Cu6 Ge6 La1 (space group Immm, no. 71) by ML-r2SCAN => plasma frequency 4.68 eV
Sb1 Se1 Zr1 (space group Pnma, no. 62) by ML-r2SCAN => plasma frequency 2.52 eV
Al2 Ni4 Sc1 Zr1 (space group P$\bar{6}$m2, no. 187) by ML-r2SCAN => plasma frequency 4.42 eV
Cu3 Ga1 Zr1 (space group P2$_1$/m, no. 11) by ML-r2SCAN => plasma frequency 3.63 eV
Bi2 Sc1 Ta1 (space group Pnma, no. 62) by ML-r2SCAN => r2SCAN plasma frequency 2.10 eV
ordered BePbSb$_{0.5}$P$_{1.5}$ (space group P2/m, no. 10) by ML-r2SCAN => plasma frequency 2.76 eV
Mn1 Ni3 P2 Sb3 Ti8 (space group P3m1, no. 156) by ML-r2SCAN => plasma frequency 1.53 eV
Co1 Na1 Pu2 S4 (space group Cmcm, no. 63) by ML-r2SCAN => plasma frequency 0.62 eV
Ge4 Pt3 Rh1 Sc3 (space group C2/m, no. 12) by ML-r2SCAN => plasma frequency 3.10 eV
Ti2Al5Cu2Pt2 (space group I4/mmm) by ML-r2SCAN => r2SCAN plasma frequency 3.41 eV
Ba6 Cu2 Pt1 (space group P2$_1$/c, no. 14) by ML-r2SCAN => plasma frequency 1.50 eV
N1 O1 Sn2 Sr6 (space group R$\bar{3}$m, no. 166) by ML-r2SCAN => plasma frequency 2.12 eV
Ag2 Ba1 In4 (space group Immm, no. 71) by ML-r2SCAN => plasma frequency 4.68 eV
Al18 Pd12 Ru3 Sr3 V1 (space group Cm, no. 8) by ML-r2SCAN => plasma frequency 2.77 eV
Ir2 La1 P1 (space group P6$_2$22, no. 180) by ML-r2SCAN => plasma frequency 2.09 eV
SrPdW2 (space group R-3m) by ML-r2SCAN => plasma frequency 4.06 eV